ML-r2SCAN+rVV10 gives a hexagonal C (0001)/cubic Cu3TaSe4 (110) stack an interfacial dipole of -0.56 eV.
ML-r2SCAN+rVV10 predicts that a cubic MgSe2 (100)/orthorhombic Ag2BaSnSe4 (010) stack has an interfacial dipole of -0.05 eV.
ML-r2SCAN+rVV10 gives a hexagonal NiSb (10-10)/rhombohedral CaPdF6 (01-12) stack an interfacial dipole of -1.92 eV.
ML-r2SCAN+rVV10 gives R-3m PdCoO2(0001) on P42/mnm ZnF2(101) an interfacial dipole of -1.01 eV.
ML-r2SCAN+rVV10 predicts that a rhombohedral LaAlO3 (11-20)/MoSi2-type OsAl2 (110) stack has an interfacial dipole of -0.97 eV.
ML-r2SCAN+rVV10 gives a hexagonal WSe2 (0001)/cubic BaO (100) stack an interfacial dipole of 0.92 eV.
ML-r2SCAN+rVV10 gives a trigonal CaZn2As2 (0001)/orthorhombic Ag2BaSnS4 (010) stack an interfacial dipole of -0.10 eV.
ML-r2SCAN+rVV10 predicts that an orthorhombic TcP3 (100)/antiferroelectric PbZrO3 (001) stack has an interfacial dipole of 1.81 eV.